Machine-learning estimates, not calculations

At the estimated r²SCAN+rVV10 level, Pnma Sn2S3(001)/Pnma BaSi2O5(100) shows a work of separation (WoS) of 0.26 J/m^2.
According to estimated r²SCAN+rVV10, P6_3/mmc Hf(10-11)/Fm-3m KCl(100) (remark: this method failed a lab check: work of separation) has a work of separation (WoS) of 0.58 J/m^2.
At the estimated r²SCAN+rVV10 level, Fm-3m Ca(110)/P4_132 Mo3Al2C(110) shows a work of separation (WoS) of 2.52 J/m^2.
According to estimated r²SCAN+rVV10, P6_3/mmc Be(10-11)/P6_3/mmc Ru(10-10) has a work of separation (WoS) of 5.1 J/m^2.
At the estimated r²SCAN+rVV10 level, Pm-3m PaIr3(110)/F-43m LiAlSi(110) (remark: this method failed a lab check: work of separation) shows a work of separation (WoS) of 4.12 J/m^2.
At the estimated r²SCAN+rVV10 level, Fm-3m HgPo(100)/Pnma IrSi(011) shows a work of separation (WoS) of 1.46 J/m^2.
At the estimated r²SCAN+rVV10 level, I-42d AgAlSe2(101)/Fm-3m NaBr(110) shows a work of separation (WoS) of 0.37 J/m^2.
At the estimated r²SCAN+rVV10 level, Im-3m Ta(110)/Fm-3m HfB12(100) shows a work of separation (WoS) of 5.49 J/m^2.
According to estimated r²SCAN+rVV10, Pm-3m CsCl(110)/P4_2/nmc ZrO2(100) has a work of separation (WoS) of 0.5 J/m^2.
According to estimated r²SCAN+rVV10, Im-3m W(100)/I4/mcm Fe2B(211) has a work of separation (WoS) of 5.42 J/m^2.
According to estimated r²SCAN+rVV10, P6_3/mmc Ti3SiC2(0001)/P-31c Ti3O(10-11) has a work of separation (WoS) of 4.45 J/m^2.
At the estimated r²SCAN+rVV10 level, the Co(0001)/N-terminated Ti3AlN(111) interface (remark: this method has passed no lab check, and failed one on pairs that react) shows an interfacial cleavage energy of 3.69 J/m^2.
According to estimated r²SCAN+rVV10, P4_132 Ta3Al2C(110)/Pm-3n V3Sb(110) has a work of separation (WoS) of 5.61 J/m^2.
At the estimated r²SCAN+rVV10 level, I4/mcm CuAl2(211)/I4/mcm Ta2B(101) shows a work of separation (WoS) of 4.21 J/m^2.
According to estimated r²SCAN+rVV10, I4/mcm CoSn2(100)/R3m InSe(0001) (remark: this method failed a lab check: work of separation) has a work of separation (WoS) of 0.3 J/m^2.
At the estimated r²SCAN+rVV10 level, P4/nmm LaCuOSe(102)/F-43m LiZnP(110) shows a work of separation (WoS) of 0.88 J/m^2.
At the estimated r²SCAN+rVV10 level, P3_121 GaAsO4(0001)/R-3m Ba3P2O8(0001) shows a work of separation (WoS) of 1.17 J/m^2.
According to estimated r²SCAN+rVV10, R-3c Zr3O(0001)/P-62m Pd2Si(11-21) has a work of separation (WoS) of 3.93 J/m^2.
According to estimated r²SCAN+rVV10, P2_12_12 Pd7Se4(010)/I-42d CaGeN2(100) (remark: this method failed a lab check: work of separation) has a work of separation (WoS) of 1.87 J/m^2.
At the estimated r²SCAN+rVV10 level, P4_2/mnm Ti2N(111)/Pm-3m ThTe(110) shows a work of separation (WoS) of 2.41 J/m^2.
According to estimated r²SCAN+rVV10, P6/mmm BaAg5(10-10) on Cmce KO(111) (remark: this method failed a lab check: work of separation) has a work of separation (WoS) of 0.44 J/m^2.
At the estimated r²SCAN+rVV10 level, Fm-3m Co(100)/I4/mmm VNi3(001) shows a work of separation (WoS) of 6.44 J/m^2.
According to estimated r²SCAN+rVV10, P6_3/mmc MnBi(10-10)/Fm-3m Rh(111) has a work of separation (WoS) of 2.88 J/m^2.
At the estimated r²SCAN+rVV10 level, Al(111) on SiC(10−10) (4H structure) (remark: this method failed its lab check) shows an interfacial cleavage energy of 2.6 J/m^2.